Estimates, from a fitted model

compound | ML-estimated thermal conductivity λ [W/(m K)]
Li0.6Si2As1.8P0.2 | 6.4
Cu2P2Sr | 17.3
ZnAg2GeSe4 | 0.59
cubic MgBiSe (#216) | 1.65
orthorhombic CaPbSe2 (#62) | 1.18
CsYF4 | 1.89
Sm2Hf2O7 | 1.96
AgAlGd2S5 | 0.97
BiMo3S4 | 2.59
CsMo3Se4Br2 | 1.43
Rb3GeI5 | 0.377
InGeS3 | 1.89
EuCa2P2 | 3.44
Li2YbGdF8 | 2.95
Ta0.9Nb0.1C0.93 | 45.6
Nb1.6Ta0.4MoO8 | 2.24